NaCu3N (Fd-3m) | ML-DFT-r2SCAN | shear modulus G 36 GPa